ML-HSE06 hybrid DFT predicts that tetragonal SnLa2Te [#123] has an estimated band gap of 0.00 eV.